About these data: all values are estimated by a machine-learned model of the named method and are neither calculated nor measured. Some random noise has been added.

Our surrogate HSE06 estimate of the binding energy Eb (positive = bound) for neutral defects for the La–H complex (La_Si–H_i) in zinc-blende Si0.5Ge0.5 (an ordered alloy) is 2.28 eV.
Method: surrogate HSE06; property: total neutral-cluster binding energy; structure: a complex of one vacancy and one Be and three Sn on adjoining lattice sites in diamond-cubic germanium; value: 2.7 eV.
Method: surrogate HSE06; property: pairing energy (neutral pair from neutral constituents, isolated defects minus complex); structure: P on Ge's site next to interstitial N in zinc-blende SiGe (F-43m, an ordered alloy); value: 1.47 eV.
Result for a dopant-vacancy complex of composition CN3V in diamond-cubic germanium, surrogate HSE06 level, cluster binding energy (isolated neutral vacancy and dopants minus the neutral cluster): 5.5 eV.
We consider the Ru–S complex (Ru_Ge–S_i) in zinc-blende Si0.5Ge0.5 (ordered mixed crystal), for which the surrogate HSE06 E_bind (neutral pair from neutral constituents, positive means attraction) is 1.0 eV.
As for a vacancy with two Be on neighbouring lattice sites in diamond cubic Si (Fd-3m), the total binding energy (fully separated minus clustered, neutral charge states throughout) with surrogate HSE06 comes out at about 3.2 eV.
In surrogate HSE06, the pair binding energy (neutral pair from neutral constituents, energy cost of separating the pair) associated with an Al–La defect pair (AlGe–LaGe) in α-germanium is about 0.7 eV.
Note that the surrogate HSE06 E$_{bind}$ (neutral defects, positive means attraction) for a pair made of Ta on a lattice site and Fe on a lattice site in Ge is about 1.9 eV.
What does surrogate HSE06 give for the E_bind (energy cost of separating the pair) for neutral defects of Ta_{Ge}–As_{Ge} in zinc blende SiGe (an ordered alloy)? about 0.54 eV.
Next is a cluster of one N and two Ga substituted next to a vacancy in α-Ge, where surrogate HSE06 puts the full dissociation energy (cost of separating the cluster into a vacancy and individual dopants, all neutral) at about 2.85 eV.
The surrogate HSE06 functional places the sequential binding energy (energy with which the preformed neutral cluster holds one further neutral interstitial) for a vacant site bordered by four N in substitutional positions in diamond-cubic Ge (Fd-3m) after capturing the Mo interstitial at 1.5 eV.
Result for the Br–Cl complex (Br(Si)–Cl(i)) in diamond cubic Si, surrogate HSE06 level, E_b (positive if bound) for neutral pair from neutral constituents: 2.2 eV.
Within surrogate HSE06, the binding energy (neutral defects, positive if bound) for the O–Na complex (O_Si–Na_Si) in zinc-blende Si0.5Ge0.5 (alloy with ordered site occupancy) comes to 2.19 eV.
Using surrogate HSE06, we find that the cumulative binding energy for the As3GaV cluster in α-germanium (remark: all defects neutral) is 5.3 eV.
In this work, the binding energy (positive if they attract) (between neutral defects) for a pair made of a substitutional Cr impurity at the Ge site and an interstitial S atom in zinc blende Si$_{0.5}$Ge$_{0.5}$ (F$\bar{4}$3m, No. 216, an ordered alloy) at the surrogate HSE06 level is 1.45 eV.
In this work, the binding energy (positive if they attract) (between neutral defects) for a substitutional indium atom next to a substitutional phosphorus atom (In_Ge–P_Ge) in diamond-cubic germanium (#227) at the surrogate HSE06 level is 1.58 eV.
Surrogate HSE06 predicts the binding energy (positive if they attract) (between neutral defects) for the Pdᵢ-Ga_Ge complex in diamond-cubic Ge to be 1.33 eV.
We consider Ga(Si)–F(i) in zinc blende SiGe (atomically ordered alloy), for which the surrogate HSE06 association energy for neutral defects (positive if bound) is 0.69 eV.
